Surrogate-model predictions

| formula | symmetry | system | method | result |
|---|---|---|---|---|
| HfO2 | Pca21, orthorhombic | Fe–Sn defect pair (Fe_Hf–Sn_Hf) | estimated HSE06 hybrid DFT | binding energy (positive if they attract) (Fermi level at the conduction band's bottom) -0.3 eV |
| corundum (Al2O3) | - | C–Cl defect pair (C_Al–Cl_i) | ML-estimated HSE06 hybrid DFT | binding energy (positive if they attract) (between neutral defects) 3.79 eV |